According to ML-r2SCAN+U, FeZn9V6P4O36 (#2) has a mean linear thermal expansion at 300 K of 6 ppm/K.

At the ML-HSE level, SnTiLuNaO6 (#12) shows an estimated band gap of 4.7 eV.

At the ML model of a dielectric-dependent hybrid+SOC level, the junction between β-Al1.25In0.5Ga0.25O3 and β-Al0.75In0.5Ga0.75O3, strained to β-Al0.25In0.25Ga1.5O3 (001) (remark: this method failed a lab check) shows a hole barrier from the first layer into the second of -0.2 eV.

At the ML-r²SCAN level, VMgKO4 (#148) (remark: without LO-TO splitting) shows a highest zone-center phonon of 948 cm-1.

At the ML-r²SCAN level, amorphous Co82B18 oxide (remark: a learned potential made the glass) shows a static dielectric constant of 12.

At the ML-r²SCAN level, a Nb3W electrode on a-HfO2 (remark: a learned potential made the glass) shows a unrelaxed work of separation of 3.1 J/m².

At the ML model of a dielectric-dependent hybrid+SOC level, the junction between SrSnO3 and PbTi0.5Ge0.5O3, strained to SrHf0.5Ge0.5O3 (001) (remark: this method failed a lab check) shows an electron barrier from the first layer into the second of 0.2 eV.

According to ML-r2SCAN+rVV10, a single Te ↔ Zn site swap in ordered ZnTe0.5Se0.5 (#8) (charge: 0) has an energy to exchange two nearby atoms of 5.1 eV.

At the ML-r2SCAN+rVV10 level, the (001) facet of Nb2HfH6 (#71) shows a surface energy of 1.8 J/m2.

According to ML-r²SCAN, an isolated Ru impurity in bcc Cr has a heat of solution from its element of 0.4 eV.

According to ML-r2SCAN+rVV10 with HSE06 band edges, cubic InP(100)/pyrite-type RuSe2(100) has a valence offset (film less substrate) of 0.3 eV.

According to ML-HSE, Tl2SiTeO6 (#163) has an estimated band gap of 3.2 eV.

According to ML-r²SCAN, NbGe (Im-3m) has an estimated band gap of 0.0 eV.

At the ML-r2SCAN with HSE06 band edges level, substitutional zinc on the antimony site (Zn_Sb) in AgSbS2 (#15) (remark: further charges may be stable) shows a transition level above valence band (0/-1) of 0.4 eV.

At the ML-r2SCANh level, Ta2V4O9 (P3c1) shows a static dielectric constant of 15.

At the ML-r2SCAN+rVV10 level, amorphous Hf62Si32B6 oxynitride with 22% N (remark: a learned potential made the glass) shows a formation energy of -2.9 eV/atom.

According to ML-r2SCAN+rVV10, from the Fermi surface, Mo2Zr (#141) has a mean plasma frequency of 5.5 eV.

At the ML-r2SCAN+rVV10 level, glassy Ta0.64Si0.22Y0.14O2.25 (remark: a learned potential made the glass) shows a Young's modulus of 85 GPa.

At the ML-r²SCAN level, Co8V (#139) shows an estimated band gap of 0.0 eV.

At the ML-r2SCAN on a learned potential's paths level, strontium diffusion via vacancies in RhNiSr3O6 (#167) (ion charge: 2, path: the easiest) shows a migration barrier of 1.5 eV.

According to ML-r2SCAN+rVV10, the (01-1) facet of V2Ca3O6 (#2) has an ionization potential of 2.4 eV.

At the ML-r2SCAN+rVV10 level, a dilute O solute on C's site in C (P63/mmc) shows a heat of solution from its element of 3.2 eV.

At the ML-r2SCAN+rVV10 level, C12H15Cl2CoBr4Te (#2) shows a hole mass of 14 m_e.

At the ML model of a dielectric-dependent hybrid+SOC level, the junction between LaAlO3 and Na0.5Ag0.5TaO3, strained to KTaO3 (001) (remark: this method failed a lab check) shows an electron barrier from the first layer into the second of -1.3 eV.